Surrogate-model predictions

ML-predicted hybrid DFT (HSE06) predicts that a substitutional Hf atom adjacent to Cu in an interstitial position in diamond (C) (remark: shallow levels aren't counted) has a donor level (0/+1) above Ev of 3.31 eV.

ML-estimated hybrid DFT (HSE06) gives Ga on N's site next to Zn on Si's site in beta-Si3N4 [P63/m] (remark: shallow levels aren't counted) a double acceptor level (-2/-1) above Ev of 3.77 eV.